These calculated values have been blurred a little, so none is exact

approximate DFT-HSE06 predicts that a Mg-for-Si substitution adjacent to a Mg-for-Si substitution in 4H-silicon carbide (remark: Mg_Si–Mg_Si(-4) may not be converged; Mg_Si–Mg_Si can rearrange into a lower defect) has a transition level ε(-3/-4) measured from the VBM of 2.33 eV.
approximate DFT-HSE06 predicts that a C-for-O substitution adjacent to a Ca-for-Ga substitution in beta-gallium oxide has a pairing energy (neutral defects, positive means attraction) of 2.01 eV.
approximate DFT-HSE06 predicts that Cu at an interstitial site in monoclinic hafnium oxide has a transition level ε(+2/+1) measured from the VBM of 2.36 eV.
approximate DFT-HSE06 gives P migration by the interstitial mechanism in CaF2 (space group Fm-3m) (fluorite-type, charge +5) (remark: 7 of the search's elastic bands or relaxations gave no result, which could hide a lower path; In r2SCAN a form with the displaced host atom further from the guest, or the host further rearranged, lies up to 0.1 eV below the lowest compact form; In r2SCAN the search met a form with two or more host atoms on other elements' sites, 2.6 eV under the path's top) a migration barrier for 3D percolation of 2.83 eV.
approximate DFT-r2SCAN predicts that Sn diffusing interstitially in anatase titanium dioxide (space group I4_1/amd) (net charge +4) (remark: In r2SCAN a form with the displaced host atom further from the guest, or the host further rearranged, lies up to 0.2 eV below the lowest compact form) has a migration barrier for 3D percolation of 1.94 eV.
approximate DFT-r2SCAN predicts that La diffusing interstitially in bixbyite indium oxide (space group Ia-3) (triply positive) has a migration barrier for 3D percolation of 2.5 eV.
approximate DFT-HSE06 predicts that a C-for-Al substitution adjacent to a Ti-for-Al substitution in alpha-alumina (remark: C_Al–Ti_Al(0) has rearranged away from the named sites) has a transition level ε(+2/0) measured from the VBM of 4.03 eV.
approximate DFT-HSE06 predicts that an Al-for-Ga substitution adjacent to a Ga monovacancy in wurtzite gallium nitride (space group P6_3mc) has a pairing energy (E_F = E_v + E_g/2, positive means attraction) of 0.39 eV.
approximate DFT-HSE06 gives a Si-for-Zr substitution adjacent to an Y-for-Zr substitution in monoclinic zirconia (remark: some electrons of Si_Zr–Y_Zr(-3) may be the host's own; some electrons of Si_Zr(-2) may be the host's own) a pairing energy (Si_Zr^{-2} + Y_Zr^{-1} -> (Si_Zr-Y_Zr)^{-3}, positive means attraction) of -0.51 eV.
approximate DFT-HSE06 gives a Si-for-Al substitution adjacent to an Al monovacancy in wurtzite aluminum nitride (remark: v_Al can rearrange into a lower defect) a pairing energy (n-type limit, E_F = E_c, positive means attraction) of 1.28 eV.
approximate DFT-HSE06 predicts that a Si-on-Hf antisite defect adjacent to a Si-on-Hf antisite defect in hafnon (hafnium silicate) has a pairing energy (Si_Hf^{0} + Si_Hf^{+1} -> (Si_Hf-Si_Hf)^{+1}, positive means attraction) of 1.03 eV.
approximate DFT-HSE06 predicts that a S-for-As substitution adjacent to a Sn-for-Ga substitution in zinc-blende gallium arsenide has a pairing energy (S_As^{+1} + Sn_Ga^{+1} -> (S_As-Sn_Ga)^{+2}, positive means attraction) of -0.73 eV.
approximate DFT-HSE06 predicts that a Cd-for-Ga substitution adjacent to a P monovacancy in zinc-blende gallium phosphide (space group F-43m) (remark: v_P can rearrange into a lower defect) has a pairing energy (Cd_Ga^{-1} + V_P^{+3} -> (Cd_Ga-V_P)^{+2}, positive means attraction) of 1.6 eV.
approximate DFT-HSE06 predicts that a Cl-for-S substitution adjacent to a W monovacancy in 2H-tungsten disulfide (space group P6_3/mmc) has a pairing energy (neutral defects, positive means attraction) of 2.72 eV.
approximate DFT-HSE06 predicts that Al on Si's site next to a vacancy of N in beta-Si3N4 (space group P63/m) has a transition level ε(-1/-2) measured from the VBM of 3.89 eV.
approximate DFT-HSE06 gives a Si monovacancy adjacent to O at an interstitial site in zinc-blende Si0.5Ge0.5 (space group F-43m) (chemically ordered alloy) (remark: v_Si–O_i(-2) can rearrange into a lower defect) a pairing energy (V_Si^{-2} + O_i^{0} -> (V_Si-O_i)^{-2}, positive means attraction) of 1.23 eV.
approximate DFT-HSE06 predicts that a N-for-Se substitution adjacent to a W monovacancy in 2H-tungsten diselenide has a pairing energy (N_Se^{-1} + V_W^{0} -> (N_Se-V_W)^{-1}, positive means attraction) of -0.52 eV.
approximate DFT-HSE06 gives a P-for-Si substitution adjacent to an Y-for-Zr substitution in zircon (ZrSiO4) (remark: some electrons of P_Si(-3) may be the host's own) a pairing energy (Fermi level at the host's own trapped electron's level, positive means attraction) of -0.06 eV.
approximate DFT-r2SCAN gives Co diffusing interstitially in rock-salt magnesium oxide (space group Fm-3m) (net charge 0, unpaired electrons: 1) a migration barrier for 3D percolation of 0.19 eV.
approximate DFT-HSE06 predicts that In diffusing interstitially in bixbyite scandium oxide (space group Ia-3) (triply positive) has a migration barrier for 3D percolation of 0.61 eV.
approximate DFT-HSE06 gives substitutional Bi adjacent to interstitial Si in diamond cubic silicon a pairing energy (n-type limit, E_F = E_c, positive means attraction) of 0.61 eV.
approximate DFT-HSE06 gives a W-for-In substitution adjacent to a Ga monovacancy in IGZO (InGaZnO4) (space group P2/m) (chemically ordered alloy) (remark: W_In–v_Ga(0) can rearrange into a lower defect; W_In–v_Ga can rearrange into a lower defect) a transition level ε(+1/0) measured down from the CBM of 1.93 eV.
approximate DFT-HSE06 predicts that a Na-for-Zn substitution adjacent to a Zn monovacancy in cubic zinc sulfide (remark: Na_Zn–v_Zn can rearrange into a lower defect) has a pairing energy (Na_Zn^{-1} + V_Zn^{0} -> (Na_Zn-V_Zn)^{-1}, positive means attraction) of 1.36 eV.
approximate DFT-r2SCAN predicts that Co migration by the interstitial mechanism in ZnTe (space group F-43m) (zinc-blende, charge +1, unpaired electrons: 2) (remark: The search reached its limit of time before it had tried every likely hop, so a lower path is likelier than usual) has a migration barrier for 3D percolation of 0.58 eV.
approximate DFT-HSE06 predicts that a C-for-S substitution adjacent to a Nb-for-Mo substitution in 2H-molybdenum disulfide has a pairing energy (C_S^{-1} + Nb_Mo^{-1} -> (C_S-Nb_Mo)^{-2}, positive means attraction) of -0.6 eV.
approximate DFT-r2SCAN predicts that Sb diffusing interstitially in zinc-blende indium phosphide (space group F-43m) (singly positive) has a migration barrier for 3D percolation of 1.04 eV.
approximate DFT-HSE06 gives N on O's site next to Ti on Hf's site in HfZrO4 (space group Pc) (an ordered alloy) a transition level ε(-1/-2) measured from the VBM of 4.26 eV.
approximate DFT-HSE06 predicts that Al on Si's site next to Mg on Si's site in α-quartz SiO2 (space group P3221) (remark: the host may rearrange around Al_Si–Mg_Si(0); the host may rearrange around Mg_Si(0)) has a pairing energy (Al_Si^{0} + Mg_Si^{0} -> (Al_Si-Mg_Si)^{0}, positive means attraction) of 2.03 eV.
approximate DFT-r2SCAN gives Sn diffusing interstitially in bixbyite yttrium oxide (space group Ia-3) (net charge +4) a migration barrier for 3D percolation of 2 eV.
approximate DFT-r2SCAN predicts that F migration by the interstitial mechanism in BN (space group F-43m) (zinc-blende, charge +1) (remark: r2SCAN's barrier changed by +0.38 eV from the smaller supercell to the larger, so it may not be converged in the cell's size) has a migration barrier for 3D percolation of 1.8 eV.
approximate DFT-r2SCAN predicts that S migration by the vacancy mechanism in Si2N2O (space group Cmc21) (orthorhombic, on N's site, paired with a vacancy of N, charge +2) (remark: At the highest saddle the closed shell isn't the lowest electronic state) has a ΔE_m ([0 0 1] direction) of 4.73 eV.
approximate DFT-HSE06 gives substitutional Al adjacent to substitutional Ge in diamond (carbon) a pairing energy (Al_C^{+1} + Ge_C^{0} -> (Al_C-Ge_C)^{+1}, positive means attraction) of 1.66 eV.